Neural-network predictions for real and hypothetical materials (not calculations)

AlN(000-1)/Ti3Pd5 interface by ML-r²SCAN => interface energy 1.98 J/m²
α-Ga2O3(0001)/Zr2Ni interface by ML-r²SCAN => interface energy -4.91 J/m²
AlGaAs2(001)/MoIr interface by ML-r²SCAN => interface energy 1.27 J/m²
SiGe(110)/WC interface by ML-r²SCAN => interface energy 2.44 J/m²
InGaP2(001)/RuAl interface by ML-r²SCAN => interface energy 0.65 J/m²
AuCu3 on Ga2AsP(001) by ML-r²SCAN => interface energy 0.95 J/m²
NbCr2 on ZnSe(110) by ML-r²SCAN => interface energy 0.90 J/m²
YCu2 on Si(001), with segregated H by ML-r²SCAN => interface energy -0.32 J/m²